Estimates from a network trained on simulations for real and hypothetical materials (not calculations)

In$_{0.4375}$Ga$_{0.5625}$P$_{0.3125}$Sb$_{0.6875}$/AlP$_{1-x}$Sb$_{x}$ (x = 0.5625) heterojunction grown on InP(001) / ML-HSE06 with spin–orbit coupling (remark: this method failed a lab check) / conduction band offset of AlP$_{0.4375}$Sb$_{0.5625}$ with respect to In$_{0.4375}$Ga$_{0.5625}$P$_{0.3125}$Sb$_{0.6875}$ 0.11 eV
GaAlZnO$_{4}$ (I$\bar{4}$) / ML-r²SCAN+U and PBEsol+U / static k value 7.3
GaMgNa$_{2}$F$_{7}$ (C2/c), Mg–Ga antisite pair, charge: 0 / ML-r²SCAN / swap energy ΔE$_{swap}$ for two nearby atoms 0.59 eV
a-As$_{45}$Te$_{29}$Se$_{21}$Si$_{5}$ / ML-HSE06 (remark: a learned potential made the glass) / estimated electronic gap not counting tail states 1.69 eV
In$_{8}$AuCa$_{2}$ (P4/mmm) / ML-r²SCAN / formation energy -0.36 eV/atom
NiSi$_{2}$(110) contact to 1L GaTe / ML-r²SCAN+rVV10 / W$_{ad}$ (unrelaxed) 0.34 J/m^2
Sn$_{3}$GeTe$_{3}$Se (P2/c), neutral Ge vacancy, Ge-rich / ML-r²SCAN+rVV10 / defect formation enthalpy ΔH$_{f}$ 0.05 eV
Ir$_{3}$Be$_{2}$Rb$_{6}$O$_{14}$ (P$\bar{1}$) / ML-r²SCAN / static k value 9.4